# Approximate values from a learned model for materials that may not exist

ML-r2SCAN+rVV10 gives the (01-11) surface of Cs2PtF6 (P-3m1) a surface energy of 0.27 J/m².